formula; symmetry; system; functional; remark; result
TiRe in contact with Si(100), with interfacial Ga; -; -; ML-r2SCAN with HSE06 band edges; this method failed a lab check; Schottky barrier to the conduction band 0.36 eV
monoclinic rubidium potassium silver arsenide (Rb3KAg2As2); Pm, no. 6; -; ML-r2SCAN+rVV10; -; electron effective mass m* 0.37 m_0
monoclinic Bi6ZnO7(PO4)2; C2, no. 5; nitrogen substituting for oxygen (N_{O}), Δμ at the growth limit of lowest defect ΔHf; ML-r2SCAN with HSE06 band edges; further charges may be stable; formation energy with the Fermi level at midgap 2.79 eV
La4ON2; I4/mmm; -; ML-PBEsol; -; bulk elastic modulus 102 GPa
Zn(0001)/monolayer GeSe contact; -; -; ML-r2SCAN+rVV10 with HSE06 band edges; this method failed a lab check; Schottky barrier to the conduction band 0.81 eV
MoAl5 in contact with diamond(100); -; -; ML-r²SCAN; -; energy per unit interface area 3.70 J/m²
Mo(110)/Ta2O5(111); -; -; ML-r2SCAN+rVV10 with HSE06 band edges; -; Schottky barrier to the conduction band 0.82 eV
junction between In0.75Ga0.25P0.8125Sb0.1875 and In0.4375Al0.5Ga0.0625As0.6875P0.3125 grown on InP(001); -; -; ML-HSE06 + SOC; this method failed a lab check; hole barrier from In0.75Ga0.25P0.8125Sb0.1875 into In0.4375Al0.5Ga0.0625As0.6875P0.3125 0.27 eV
orthorhombic yttrium iridium silicide (Y3IrSi2); Pnma, no. 62; -; ML-r²SCAN; -; Drude plasma frequency 1.78 eV
triclinic indium rhodium sulfide (InRhS3); P1, no. 1; -; ML-PBEsol; -; bulk elastic modulus 67 GPa
junction between β-AlGaO3 and β-Ga2O3 grown on β-Al0.5In0.25Ga1.25O3(−201); -; -; an ML model of a dielectric-dependent hybrid + SOC; this method failed a lab check; electron barrier from β-AlGaO3 into β-Ga2O3 -0.82 eV
TiAl(101)/Hf-terminated HfB2(0001); -; -; ML-r2SCAN+rVV10; this method failed a lab check; work of separation W_sep 4.11 J/m²